{"compound": "amorphous Ta2O5-BaO (molar ratio 90.5:9.5)", "method": "ML-r2SCAN meta-GGA", "remark": "a learned potential made the glass", "static dielectric constant ε0": 19.2}
{"compound": "amorphous HfO2–MgO–B2O3 (57.7 mol% HfO2, 39.2 mol% MgO, 3.1 mol% B2O3)", "method": "ML-r2SCAN meta-GGA", "remark": "a learned potential made the glass", "static dielectric constant ε0": 15.7}
{"compound": "amorphous Sn68Ga27In5 oxide", "method": "ML-r2SCAN meta-GGA", "remark": "a learned potential made the glass", "static dielectric constant ε0": 14.0}
{"compound": "amorphous Ga70Ba30 oxynitride with 51% N", "method": "ML-r2SCAN meta-GGA", "remark": "a learned potential made the glass", "static dielectric constant ε0": 14.5}
{"compound": "amorphous P2O5–B2O3–BaO (37.4 mol% P2O5, 36.5 mol% B2O3, 26.1 mol% BaO)", "method": "ML-r2SCAN meta-GGA", "remark": "a learned potential made the glass", "static dielectric constant ε0": 5.85}
{"compound": "amorphous In65Si35 oxide", "method": "ML-r2SCAN meta-GGA", "remark": "a learned potential made the glass", "static dielectric constant ε0": 11.4}
{"compound": "amorphous Te45B23Sb18Se14", "method": "ML-r2SCAN meta-GGA", "remark": "a learned potential made the glass", "static dielectric constant ε0": 20.7}
{"compound": "amorphous Hf42Nb39Ir19 oxide", "method": "ML-r2SCAN meta-GGA", "remark": "a learned potential made the glass", "static dielectric constant ε0": 19.3}
{"compound": "amorphous Sb21Se42Te37", "method": "ML-r2SCAN meta-GGA", "remark": "a learned potential made the glass", "static dielectric constant ε0": 32.1}
{"compound": "amorphous Ni42Al31Si27 oxide", "method": "ML-r2SCAN meta-GGA", "remark": "a learned potential made the glass", "static dielectric constant ε0": 8.0}
{"compound": "amorphous SiO2–Ta2O5–Nb2O5 (55.1 mol% SiO2, 23.9 mol% Ta2O5, 21 mol% Nb2O5)", "method": "ML-r2SCAN meta-GGA", "remark": "a learned potential made the glass", "static dielectric constant ε0": 11.5}
{"compound": "amorphous SnO2–SiO2–Al2O3–Ga2O3 (44.4 mol% SnO2, 38.6 mol% SiO2, 13.5 mol% Al2O3, 3.5 mol% Ga2O3)", "method": "ML-r2SCAN meta-GGA", "remark": "a learned potential made the glass", "static dielectric constant ε0": 8.9}
{"compound": "amorphous S65Hf26Y9 oxide", "method": "ML-r2SCAN meta-GGA", "remark": "a learned potential made the glass", "static dielectric constant ε0": 7.6}
{"compound": "amorphous Si59Nb41 oxynitride with 34% N", "method": "ML-r2SCAN meta-GGA", "remark": "a learned potential made the glass", "static dielectric constant ε0": 11.5}
{"compound": "amorphous Si0.82Ca0.11Y0.07O1.35N0.34", "method": "ML-r2SCAN meta-GGA", "remark": "a learned potential made the glass", "static dielectric constant ε0": 6.72}
{"compound": "amorphous Al2O3–TiO2–SiO2 (23.5 mol% Al2O3, 38.3 mol% TiO2, 38.3 mol% SiO2)", "method": "ML-r2SCAN meta-GGA", "remark": "a learned potential made the glass", "static dielectric constant ε0": 9.4}
{"compound": "amorphous As45Te38Ge17", "method": "ML-r2SCAN meta-GGA", "remark": "a learned potential made the glass", "static dielectric constant ε0": 20.0}
{"compound": "amorphous Al0.55Si0.29Y0.16O1.37N0.19", "method": "ML-r2SCAN meta-GGA", "remark": "a learned potential made the glass", "static dielectric constant ε0": 9.1}
{"compound": "amorphous Si79La21 oxynitride with 47% N", "method": "ML-r2SCAN meta-GGA", "remark": "a learned potential made the glass", "static dielectric constant ε0": 10.8}
{"compound": "amorphous Te22Sn8S70", "method": "ML-r2SCAN meta-GGA", "remark": "a learned potential made the glass", "static dielectric constant ε0": 12.1}
{"compound": "amorphous Mg62Al35P3 oxide", "method": "ML-r2SCAN meta-GGA", "remark": "a learned potential made the glass", "static dielectric constant ε0": 9.2}
{"compound": "amorphous H29N6Si65 (density 1.900 g/cm³)", "method": "ML-r2SCAN meta-GGA", "remark": "a learned potential made the glass", "static dielectric constant ε0": 10.6}
{"compound": "amorphous Sb91Mg9 oxide", "method": "ML-r2SCAN meta-GGA", "remark": "a learned potential made the glass", "static dielectric constant ε0": 14.5}
{"compound": "amorphous Se50Sb26S15Si9", "method": "ML-r2SCAN meta-GGA", "remark": "a learned potential made the glass", "static dielectric constant ε0": 16.6}